Predictions of a model fitted to DFT for known or invented materials

amorphous Mg₀.₅Y₀.₄₅Zr₀.₀₅Ox
functional: ML-r2SCAN+rVV10
remark: a learned potential made the glass
density: 4.30 g/cm³

amorphous Sb15Ga21Si64
functional: ML-r2SCAN+rVV10
remark: a learned potential made the glass
density: 4.27 g/cm³

amorphous Ga–Si–Se–S (24 at.% Ga, 12 at.% Si, 25 at.% Se and 39 at.% S)
functional: ML-r2SCAN+rVV10
remark: a learned potential made the glass
density: 3.34 g/cm³

amorphous Al-Si-Ba-O-N (cation ratio Al:Si:Ba = 42:34:24, N/(N+O) = 0.21)
functional: ML-r2SCAN+rVV10
remark: a learned potential made the glass
density: 3.64 g/cm³